# Surrogate-model predictions

In0.125Ga0.875N/ZnO on ZnO(0001); ML-HSE06 + SOC (remark: this method failed a lab check); conduction band offset of ZnO with respect to In0.125Ga0.875N: 0.0 eV
Ge1−xSnx (x = 0.125)/Al0.5625Ga0.4375As0.6875P0.3125 heterojunction grown on AlAs(001); ML-HSE06 + SOC (remark: this method failed a lab check); conduction band offset of Al0.5625Ga0.4375As0.6875P0.3125 with respect to Ge0.875Sn0.125: 0.2 eV
AlP1−xSbx (x = 0.9375)/AlxGa1−xAs (x = 0.5) heterojunction grown on InP(001); ML-HSE06 + SOC (remark: this method failed a lab check); conduction band offset of Al0.5Ga0.5As with respect to AlP0.0625Sb0.9375: -0.2 eV
In0.3125Al0.0625Ga0.625As0.6875Sb0.3125/GaAs0.0625P0.875Sb0.0625 heterojunction grown on GaSb(001); ML-HSE06 + SOC (remark: this method failed a lab check); conduction band offset of GaAs0.0625P0.875Sb0.0625 with respect to In0.3125Al0.0625Ga0.625As0.6875Sb0.3125: 0.1 eV
In0.1875Ga0.8125As0.25Sb0.75/In0.5Ga0.5Sb on AlP0.3125Sb0.6875(001); ML-HSE06 + SOC (remark: this method failed a lab check); conduction band offset of In0.5Ga0.5Sb with respect to In0.1875Ga0.8125As0.25Sb0.75: 0.1 eV
In0.1875Ga0.8125As0.375Sb0.625/In0.4375Al0.5625As0.4375Sb0.5625 heterojunction grown on GaSb(001); ML-HSE06 + SOC (remark: this method failed a lab check); conduction band offset of In0.4375Al0.5625As0.4375Sb0.5625 with respect to In0.1875Ga0.8125As0.375Sb0.625: 0.5 eV
GaAs0.125P0.5625Sb0.3125/AlxGa1−xAs (x = 0.5) heterojunction grown on GaAs(110); ML-HSE06 + SOC (remark: this method failed a lab check); conduction band offset of Al0.5Ga0.5As with respect to GaAs0.125P0.5625Sb0.3125: 0.0 eV
GaAs1−xSbx (x = 0.5625)/Ge1−xSnx (x = 0.09375) heterojunction grown on InP(001); ML-HSE06 + SOC (remark: this method failed a lab check); conduction band offset of Ge0.90625Sn0.09375 with respect to GaAs0.4375Sb0.5625: -0.4 eV
AlSb/Al0.625Ga0.375As0.4375Sb0.5625 heterojunction grown on InAs(001); ML-HSE06 + SOC (remark: this method failed a lab check); conduction band offset of Al0.625Ga0.375As0.4375Sb0.5625 with respect to AlSb: -0.2 eV
Mg0.0625Cd0.0625Zn0.875O/AlxGa1−xN (x = 0.8125) heterojunction grown on GaN(0001); ML-HSE06 + SOC (remark: this method failed a lab check); conduction band offset of Al0.8125Ga0.1875N with respect to Mg0.0625Cd0.0625Zn0.875O: 1.5 eV
GaAs1−xSbx (x = 0.625)/In0.625Al0.125Ga0.25As0.6875Sb0.3125 heterojunction grown on In0.25Al0.75As(001); ML-HSE06 + SOC (remark: this method failed a lab check); conduction band offset of In0.625Al0.125Ga0.25As0.6875Sb0.3125 with respect to GaAs0.375Sb0.625: -0.4 eV
In0.6875Ga0.3125As0.625P0.375/Al0.625Ga0.375As0.125Sb0.875 heterojunction grown on InP(001); ML-HSE06 + SOC (remark: this method failed a lab check); conduction band offset of Al0.625Ga0.375As0.125Sb0.875 with respect to In0.6875Ga0.3125As0.625P0.375: 0.8 eV
In0.0625Ga0.9375As0.4375P0.5625/InxGa1−xSb (x = 0.125) heterojunction grown on GaAs(001); ML-HSE06 + SOC (remark: this method failed a lab check); conduction band offset of In0.125Ga0.875Sb with respect to In0.0625Ga0.9375As0.4375P0.5625: -0.1 eV
InP/InxAl1−xAs (x = 0.8125) heterojunction grown on ZnSe(001); ML-HSE06 + SOC (remark: this method failed a lab check); conduction band offset of In0.8125Al0.1875As with respect to InP: -0.2 eV
In0.5Ga0.5As0.9375Sb0.0625/AlAs1−xSbx (x = 0.5) heterojunction grown on InAs(001); ML-HSE06 + SOC (remark: this method failed a lab check); conduction band offset of AlAs0.5Sb0.5 with respect to In0.5Ga0.5As0.9375Sb0.0625: 1.0 eV
In0.25Ga0.75As0.0625P0.9375/AlP heterojunction grown on GaP0.9375Sb0.0625(001); ML-HSE06 + SOC (remark: this method failed a lab check); conduction band offset of AlP with respect to In0.25Ga0.75As0.0625P0.9375: -0.6 eV
Al0.6875Ga0.3125As0.5625Sb0.4375/In0.6875Ga0.3125As0.3125P0.6875 on In0.5Al0.5P(001); ML-HSE06 + SOC (remark: this method failed a lab check); conduction band offset of In0.6875Ga0.3125As0.3125P0.6875 with respect to Al0.6875Ga0.3125As0.5625Sb0.4375: -0.4 eV
In0.375Ga0.625As0.125Sb0.875/Zn0.5Cd0.5Se0.5625Te0.4375 heterojunction grown on In0.25Ga0.75As(001); ML-HSE06 + SOC (remark: this method failed a lab check); conduction band offset of Zn0.5Cd0.5Se0.5625Te0.4375 with respect to In0.375Ga0.625As0.125Sb0.875: 0.0 eV
In0.75Al0.25As0.8125P0.1875/GaAs1−xPx (x = 0.0625) heterojunction grown on InAs(001); ML-HSE06 + SOC (remark: this method failed a lab check); conduction band offset of GaAs0.9375P0.0625 with respect to In0.75Al0.25As0.8125P0.1875: -0.2 eV
GaAs1−xSbx (x = 0.5625)/CdS1−xSex (x = 0.5625) heterojunction grown on In0.375Al0.625As(001); ML-HSE06 + SOC (remark: this method failed a lab check); conduction band offset of CdS0.4375Se0.5625 with respect to GaAs0.4375Sb0.5625: -0.6 eV
InAs/In0.1875Ga0.8125As0.6875Sb0.3125 on In0.75Al0.25As(001); ML-HSE06 + SOC (remark: this method failed a lab check); conduction band offset of In0.1875Ga0.8125As0.6875Sb0.3125 with respect to InAs: 0.3 eV
Al0.8125Ga0.1875As0.875Sb0.125/Si0.1875Ge0.78125Sn0.03125 heterojunction grown on Ge0.9Sn0.1(110); ML-HSE06 + SOC (remark: this method failed a lab check); conduction band offset of Si0.1875Ge0.78125Sn0.03125 with respect to Al0.8125Ga0.1875As0.875Sb0.125: -0.3 eV
Al0.9375Ga0.0625As0.4375Sb0.5625/In0.25Al0.75Sb on GaSb(001); ML-HSE06 + SOC (remark: this method failed a lab check); conduction band offset of In0.25Al0.75Sb with respect to Al0.9375Ga0.0625As0.4375Sb0.5625: 0.3 eV
In0.0625Al0.9375As0.625P0.375/InxAl1−xP (x = 0.5) heterojunction grown on GaAs(001); ML-HSE06 + SOC (remark: this method failed a lab check); conduction band offset of In0.5Al0.5P with respect to In0.0625Al0.9375As0.625P0.375: 0.1 eV